Surrogate-model predictions

| Compound | Method | Remark | Result |
|---|---|---|---|
| CoAl (110) deposited on CoSn (10-10) | estimated r²SCAN+rVV10 | - | work per unit area to separate the interface into two free surfaces 3.07 J m⁻² |
| Zr9S2 (001) deposited on Ir (100) | estimated r²SCAN+rVV10 | - | work per unit area to separate the interface into two free surfaces 6.13 J m⁻² |
| HfB2 (10-11) deposited on RuO2 (110) | estimated r²SCAN+rVV10 | - | work per unit area to separate the interface into two free surfaces 3.07 J m⁻² |
| Ti2O3 (0001) deposited on YNiBi (110) | estimated r²SCAN+rVV10 | this method failed a lab check: work of separation | work per unit area to separate the interface into two free surfaces 1.88 J m⁻² |
| KErS2 (10-11) deposited on Bi2Se3 (0001) | estimated r²SCAN+rVV10 | - | work per unit area to separate the interface into two free surfaces 0.23 J m⁻² |
| TaNi2 (001) deposited on NbSi2 (10-10) | estimated r²SCAN+rVV10 | - | work per unit area to separate the interface into two free surfaces 4.59 J m⁻² |
| LaRu2 (111) deposited on ZrAl3 (001) | estimated r²SCAN+rVV10 | - | work per unit area to separate the interface into two free surfaces 2.71 J m⁻² |
| film of Cu3Au (111) on tungsten carbide-structured MoC (10−10) | estimated r²SCAN+rVV10 | this method has passed no lab check, and failed one on pairs that react | reversible work per unit area to separate the interface into two free surfaces 3.3 J m⁻² |
| Pm-3m YAg(110) on Cc Cu2SiS3(010) | estimated r²SCAN+rVV10 | this method failed a lab check: work of separation | work per unit area to separate the interface into two free surfaces 2.19 J m⁻² |
| KCl (100) deposited on SrO (100) | estimated r²SCAN+rVV10 | - | work per unit area to separate the interface into two free surfaces 0.32 J m⁻² |
| Fe (111) deposited on HfTe2 (0001) | estimated r²SCAN+rVV10 | - | work per unit area to separate the interface into two free surfaces 1.81 J m⁻² |
| R-3m Bi4Se3(0001) on Fm-3m NbN(100) | estimated r²SCAN+rVV10 | - | work per unit area to separate the interface into two free surfaces 0.89 J m⁻² |
| Pnnm InS(100) on F-43m CdS(110) | estimated r²SCAN+rVV10 | - | work per unit area to separate the interface into two free surfaces 0.59 J m⁻² |
| MoP (10-10) deposited on KBr (110) | estimated r²SCAN+rVV10 | this method failed a lab check: work of separation | work per unit area to separate the interface into two free surfaces 0.4 J m⁻² |
| AlO2H (100) deposited on TaBO4 (110) | estimated r²SCAN+rVV10 | - | work per unit area to separate the interface into two free surfaces 1.04 J m⁻² |
| NbP (101) deposited on FeAl3Si2 (100) | estimated r²SCAN+rVV10 | - | work per unit area to separate the interface into two free surfaces 2.61 J m⁻² |
| P4/mbm Nb3Si2(100) on I-42d CuGaS2(101) | estimated r²SCAN+rVV10 | this method failed a lab check: work of separation | work per unit area to separate the interface into two free surfaces 2.27 J m⁻² |
| R-3m Pt3Te4(0001) on P21/m Ir4Si5(100) | estimated r²SCAN+rVV10 | - | work per unit area to separate the interface into two free surfaces 1 J m⁻² |
| Na2HgO2 (001) deposited on SnO2 (100) | estimated r²SCAN+rVV10 | - | work per unit area to separate the interface into two free surfaces 0.39 J m⁻² |
| ZrPtGe (001) deposited on MgSe (100) | estimated r²SCAN+rVV10 | this method failed a lab check: work of separation | work per unit area to separate the interface into two free surfaces 1.02 J m⁻² |
| Ni2In3 (01-11) deposited on Cr3Si (100) | estimated r²SCAN+rVV10 | - | work per unit area to separate the interface into two free surfaces 3.05 J m⁻² |
| ScAl3 (110) deposited on tetragonal BaTiO3 (100) | estimated r²SCAN+rVV10 | this method failed a lab check: work of separation | work per unit area to separate the interface into two free surfaces 2.27 J m⁻² |
| Pmmn RuB2(100) on Pnma FeB(001) | estimated r²SCAN+rVV10 | - | work per unit area to separate the interface into two free surfaces 3.43 J m⁻² |
| Ni (100) deposited on HfO2 (010) [Pbca] | estimated r²SCAN+rVV10 | this method failed a lab check: work of separation | work per unit area to separate the interface into two free surfaces 2.02 J m⁻² |